Surrogate-model predictions

Within ML-predicted HSE06, an Ag_Hf-V_O pair in monoclinic HfO₂ (P2₁/c) is found to have a binding energy E_b ((Ag_Hf-V_O)⁻ formed from Ag_Hf³⁻ + V_O²⁺, positive means attraction) of 2.68 eV.